Rough figures, taken from calculations and perturbed at random.

In this work, the ΦBp for ScIn3 on top of O-terminated diamond(111) (remark: this method failed its lab check) at the approximate r2SCAN with HSE06 band edges level is 1.39 eV.
Approximate HSE06 | H as an interstitial at the interface of In0.5Al0.5As on In0.5Ga0.5As(001) (1.44×10¹⁴ per cm²) | E(interstitial in In0.5Al0.5As bulk) − E(main interface site) | 0.18 eV
Property: binding energy of the complex (positive if bound) for Zr_{La} (q = +1) + V_{La} (q = 0) ⇌ (Zr_{La}–V_{La}) (q = +1); system: a defect pair of a substitutional zirconium impurity at the lanthanum site and a lanthanum vacancy in hexagonal La2O3 (remark: the host may rearrange around Zr_La–v_La(+1); the host may rearrange around v_La(0)); approximate r2SCAN value: 0.35 eV.
The approximate r2SCAN with hybrid band edges prediction for the hole barrier height of amorphous Y0.6Si0.4O1.7 on top of Ga2AsP (remark: a learned potential made the glass; this method failed its lab check) is 2.69 eV.
For the segregation energy normalised per defect for a Σ3(112) grain boundary in W with H at interstitial site 1 and substitutional Si at the loose site, in a 3-fold supercell, the approximate r2SCAN value is about 0.1 eV.
As for a defect pair of a substitutional zirconium impurity at the hafnium site and an interstitial hydrogen atom in polar orthorhombic HfO2 (Pca21, #29), the binding energy of the complex (positive if bound) for neutral pair from neutral constituents with approximate HSE06 comes out at -0.14 eV.
This section concerns In dissolved in Cu at 650 K, whose most negative segregation energy in approximate r2SCAN is -1.0 eV.
In this work, the binding energy of the complex (positive if bound) for V_{O} (q = +2) + V_{O} (q = +2) ⇌ (V_{O}–V_{O}) (q = +4) for an oxygen divacancy in HfO2 (Pca21, #29) at the approximate HSE06 level is about -0.05 eV.
The activation energy for diffusion for vacancy-mediated silicon diffusion on the copper sublattice in Cu, according to approximate r2SCAN, is 1.8 eV.
Here the work of adhesion W_adh for rigid separation for single-layer WSSe (S side down) in contact with Pd(100) is given by approximate r2SCAN+rVV10 as about 1.95 J/m².
For the binding energy of the complex (positive if bound) for neutral pair from neutral constituents for Si on As's site next to Zn on Ga's site in zinc-blende GaAs (F-43m), the approximate HSE06 value is about 0.4 eV.
